A fitted model's guesses for known or invented materials (not simulated directly)

We ran ML-r2SCAN+rVV10 on YTl₂InI₄ (space group P2/m, no. 10) and found that its electron effective mass m* is 0.55 m₀.

When Li3Cu4O8 (space group C2/m) is calculated with ML-r2SCAN+U, the electron effective mass m* is 1.51 m₀.

When BeGa₂SiN₄ (space group I4̄2m, no. 121) is calculated with ML-r²SCAN, the electron effective mass m* is 0.35 m₀.

When CsRhCdCl₆ (space group P312, no. 149) is calculated with ML-r2SCAN+rVV10, the electron effective mass m* is 9.4 m₀.

We ran ML-r2SCAN+rVV10 on Ca₁₆H₁₉LaO₃Pb (space group P321, no. 150) and found that its electron effective mass m* is 1.14 m₀.

We ran ML-r2SCAN+rVV10 on KRb₂MoAsPtS₃ (space group R3m, no. 160) and found that its electron effective mass m* is 1.21 m₀.

When Al₂Ge₂O₇ (space group P2₁/c, no. 14) is calculated with ML-r2SCAN+rVV10, the electron effective mass m* is 0.41 m₀.

We ran ML-r²SCAN on Y3AgSiS7 (space group P63) and found that its electron effective mass m* is 0.93 m₀.